# Estimates from a network trained on simulations (not first-principles results)

Compound & Functional & Remark & Young's modulus of elasticity [GPa] \\
\hline
amorphous Ge45S42Te13 & ML-r2SCAN+rVV10 & a learned potential made the glass & 28.2 \\
a-Ni–Al–P (69 at.% Ni, 22 at.% Al and 9 at.% P) & ML-r2SCAN meta-GGA & a learned potential made the glass; the modulus is about 15% above a fully relaxed glass's & 125 \\